## BaPt2S2 (Pm, No. 6), europium atom occupying a platinum lattice site
ML-HSE06 results
remark: further charges may be stable
charge-state transition level (+1/0) referenced to the VBM: 0.71 eV

## NaSbO3/KTaO3 on KTa0.5Nb0.5O3(001)
an ML model of a dielectric-dependent hybrid + SOC results
remark: this method failed a lab check
valence-band offset (NaSbO3 minus KTaO3): -0.34 eV